Estimates for ideal, clean interfaces

## Ca(001)/orthorhombic perovskite-structured YAlO3(100)
ML-estimated r²SCAN+rVV10 results
remark: this method failed a lab check: a work of adhesion's change between two substrates
work of interfacial separation per unit area: 1.22 J/m^2

## P-3m1 MgBr2(0001)/R-3 ZnSnF6(01-12) junction
ML-estimated r²SCAN+rVV10 results
interface separation energy: 0.18 J/m^2

## P63mc CdBr2(0001) on P63mc InN(10-10)
ML-estimated r²SCAN+rVV10 results
interface separation energy: 0.35 J/m^2

## P6222 TaGe2(0001)/P-3m1 Ge2Sb2Te5(0001) junction
ML-estimated r²SCAN+rVV10 results
remark: this method failed a lab check: work of separation
interface separation energy: 1.06 J/m^2